Neural-network predictions for known or invented materials.

At the ML-r2SCAN+rVV10 level, GdSeCl (P32) shows an electron effective mass of 8.9 m₀.

According to ML-r2SCAN+rVV10, Pt16H24Mn3N22O10 (P-1) has an electron effective mass of 1.73 m₀.

At the ML-r2SCAN level, Sc3AlTa4O16 (P1) shows an electron effective mass of 2.75 m₀.

According to ML-r2SCAN+rVV10, K3Ca2Cl7 (I4/mmm) has an electron effective mass of 0.50 m₀.

According to ML-r2SCAN, K6Cu2AgF12 (Pm) has an electron effective mass of 5.6 m₀.

According to ML-r2SCAN, Rb2AsF5 (Cmcm) has an electron effective mass of 1.78 m₀.

At the ML-r2SCAN+rVV10 level, Ba6N3Br2Cl (P-3m1) shows an electron effective mass of 0.61 m₀.

At the ML-r2SCAN level, FrSc3(TeO3)2F6 (P-3m1) shows an electron effective mass of 1.63 m₀.

According to ML-r2SCAN, SrBeAsF (P-1) has an electron effective mass of 0.54 m₀.

At the ML-HSE06 with spin-orbit coupling where it matters, over all directions level, Be5Se4S (R3m) shows an electron effective mass of 0.39 m₀.

According to ML-r2SCAN+rVV10, Rb2HfI2Cl4 (I4/mmm) has an electron effective mass of 1.95 m₀.

According to ML-r2SCAN, Y(SeO3)F (P21/c) has an electron effective mass of 1.87 m₀.

According to ML-r2SCAN+U, MgH3 (R-3) has an electron effective mass of 0.60 m₀.

At the ML-r2SCAN+U level, AgNb3VCl11 (Pnma) shows an electron effective mass of 14.9 m₀.

At the ML-r2SCAN+U level, Ba3TiPu2O9 (P-3m1) shows an electron effective mass of 16.9 m₀.

At the ML-r2SCAN level, ScLu2O4Br (P4/mmm) shows an electron effective mass of 0.78 m₀.

At the ML-r2SCAN+rVV10 level, K2LiMnS4 (Fddd) shows an electron effective mass of 2.26 m₀.

According to ML-r2SCAN, ErOCl (R-3m) has an electron effective mass of 1.32 m₀.

According to ML-r2SCAN+rVV10, without spin-orbit coupling, over all directions, MgBaTe2 (I-42d) has an electron effective mass of 0.47 m₀.

According to ML-r2SCAN, Li4Sc3Zn3Ga3O14 (P-3m1) has an electron effective mass of 0.44 m₀.

According to ML-r2SCAN, Rb2Ag2SiO4 (Pbca) has an electron effective mass of 0.69 m₀.

According to ML-r2SCAN+rVV10, LiSbSe2 (C2/c) has an electron effective mass of 0.247 m₀.

According to ML-r2SCAN+rVV10, C7H3P2NaO6 (P3121) has an electron effective mass of 6.5 m₀.

According to ML-r2SCAN+U+rVV10, SrMn2Cd2PbCl12 (P-31m) has an electron effective mass of 0.75 m₀.

According to ML-r2SCAN, Mg2Ga3Tc3Sb7O30 (P42nm) has an electron effective mass of 0.94 m₀.

According to ML-r2SCAN+rVV10, CuHgOBr (Pmma) has an electron effective mass of 0.52 m₀.

According to ML-r2SCAN+rVV10, C32H28F6N8O4Mn (P-1) has an electron effective mass of 8.0 m₀.

At the ML-r2SCAN level, Tl2PdBr2F4 (Pnnm) shows an electron effective mass of 0.91 m₀.

According to ML-r2SCAN, Cu2MnGeS4 (I-42m) has an electron effective mass of 0.56 m₀.

According to ML-r2SCAN+U, FeGaNbF6 (P312) has an electron effective mass of 17.2 m₀.

At the ML-r2SCAN level, sodium germanate (P21/c) shows an electron effective mass of 0.43 m₀.

At the ML-r2SCAN+rVV10 level, SnCl4·3H2O (P21/c) shows an electron effective mass of 0.83 m₀.